Machine-learning estimates for materials that may not exist (not calculations):

ML-r2SCAN+rVV10 predicts that glassy boron aluminum silicon oxide (Al/(B+Al+Si) = 0.28, Si/(B+Al+Si) = 0.26) (remark: a learned potential made the glass) has an elastic modulus of 53 GPa.
ML-r²SCAN gives a neutral Zr vacancy (VZr) in ZrCo2Si Heusler alloy (Zr-rich) an energy of formation of 2.76 eV.